compound	symmetry	method	hole mass [m_e]
ZrSn₂RhSe₃O₁₅	Pmn2₁, no. 31	ML-r²SCAN	10
Li₆Zn₆SbO₄(AsO₄)₅	P1, no. 1	ML-r²SCAN	11
Mg₂UO₂(AsO₄)₂	C2/m, no. 12	ML-r²SCAN	5
KIn(SeO₃)₂	P1, no. 1	ML-r²SCAN	4